compound  functional  remark  electron barrier [eV]
RhPb on ZnO(000-1)  ML-r2SCAN with HSE06 band edges  this method failed a lab check  0.8